{"formula": "rhombohedral CuGa3Zr2", "sg": "R-3m", "xc": "ML-r2SCAN meta-GGA", "remark": "probably metallic, and in good metals electrons carry most of the heat", "minimum lattice thermal conductivity [W/(m K)]": 1.04}
{"formula": "rhombohedral La7Nb6", "sg": "R-3m", "xc": "ML-r2SCAN meta-GGA", "remark": "probably metallic, and in good metals electrons carry most of the heat", "minimum lattice thermal conductivity [W/(m K)]": 0.400}